According to ML-r²SCAN, Mg4AgAu3 (P4/mmm) has a ρλ of 9.8 ×10⁻¹⁶ Ω m². At the ML-r²SCAN level, Zr5In intermetallic (P-62m, #189) shows a ρλ of 20.4 ×10⁻¹⁶ Ω m². According to ML-r2SCAN+rVV10, TiSe (titanium monoselenide) (P21/m, #11) has a ρλ of 37.5 ×10⁻¹⁶ Ω m². According to ML-r2SCAN+rVV10, calcium gold tin telluride (CaAuSnTe3) (P21/m, #11) has a ρλ of 46.6 ×10⁻¹⁶ Ω m². At the ML-r²SCAN level, CaSe3Co8N8 (P4/mmm, #123) shows a ρλ of 32.9 ×10⁻¹⁶ Ω m². According to ML-r²SCAN, LaAu2Al5 intermetallic (Immm, #71) has a ρλ of 19.0 ×10⁻¹⁶ Ω m². At the ML-r2SCAN+rVV10 level, Ca6RuBi2 intermetallic (P-62m, #189) shows a ρλ of 95 ×10⁻¹⁶ Ω m². At the ML-r²SCAN level, platinum manganese boride (Pt3Mn3B4) (Amm2, #38) shows a ρλ of 21.0 ×10⁻¹⁶ Ω m². At the ML-r²SCAN level, Hf6Ta3Ga17Os7 (Pmmn) shows a ρλ of 35.5 ×10⁻¹⁶ Ω m². According to ML-r²SCAN, NiPt6Sn intermetallic (P4/mmm, #123) has a ρλ of 11.8 ×10⁻¹⁶ Ω m². At the ML-r²SCAN level, YPdIn2 (Cmcm) shows a ρλ of 19.1 ×10⁻¹⁶ Ω m². According to ML-r²SCAN, Sr5Mg2In2Au intermetallic (I4mm, #107) has a ρλ of 26.7 ×10⁻¹⁶ Ω m².